Estimates, from a fitted model

# ML-estimated Debye temperature Θ_D [kelvin]; ML-estimated volume per atom [Å³/atom]; ML-estimated volume modulus [GPa]; ML-estimated heat of formation [eV atom⁻¹]
orthorhombic GaK<sub>3</sub>P<sub>2</sub> [Ibam]: 234, 30, 23, -0.58
Sn<sub>3</sub>MgO<sub>6</sub>: 404, 13.1, 120, -2.01
CaO<sub>2</sub>P<sub>2</sub>: 405, 16.4, 52, -2.00
V<sub>0.77</sub>Nb<sub>0.23</sub>: 328, 14.8, 170, -0.07
Gd<sub>3</sub>Ga<sub>10</sub>Co<sub>29</sub>Si<sub>4</sub>: 397, 12.8, 160, -0.37
La1.9Hf0.1C3: 348, 17.0, 90, -0.35
Tb3Cd2Ni9C8: 368, 12.1, 150, -0.21
RbKTe: 137, 46, 14, -1.21
SnAg<sub>2</sub>BaSe<sub>2</sub>S<sub>2</sub>: 172, 26, 35, -0.86
Cd<sub>0.9</sub>Mn<sub>0.1</sub>S: 216, 24, 61, -0.78
F<sub>2</sub>: 157, 15.2, 4.0, -0.22
RbTe3BiCu: 142, 33, 25, -0.45
Ce5PdIn3 [P63/mcm]: 176, 29, 52, -0.64
CeNiMg: 227, 22, 53, -0.29
NdB2Ru2: 342, 14.4, 170, -0.52
CuBiBaTe<sub>3</sub>: 165, 32, 31, -0.77